Rough figures, taken from calculations and perturbed at random.

Using approximate r2SCAN, we find that the segregation energy per point defect for the Ir Σ5(310) GB with B and C interstitials at sites 1 and 2, respectively is about -2.26 eV.
The short answer is that the approximate r2SCAN energy to transfer the dopant from the GaN interior to the interface for Sn in place of Ga or In at the interface of In0.25Ga0.75N on GaN(0001) (0.95×10¹⁴ per cm²) is -0.36 eV.
Estimated barrier to long-range migration in three dimensions for diffusion of the In(Ni)-V(Ni) complex in fluorite-type NiSi2 (remark: In r2SCAN the search met a form with two or more host atoms on other elements' sites, 3.3 eV under the path's top) (approximate r2SCAN): 3.71 eV.
If approximate PBE0 is used for a substitutional Hf impurity at the Al site complexed with a substitutional Ca impurity at the Al site in alpha-Al2O3, the resulting E(+1/0) - E_VBM is about 0.9 eV.
According to approximate HSE06, the E_CBM - E(0/−2) for a substitutional Ge impurity at the Si site complexed with a substitutional Ge impurity at the Si site in beta-Si3N4 equals 0.89 eV.
Modelling magnesium occupying the silicon site at the interface of GaP grown on (001)-oriented silicon (areal density 1.69 × 10¹⁴ cm⁻²) with approximate r2SCAN, one finds that the band line-up shift (GaP minus Si) is 0.5 eV.
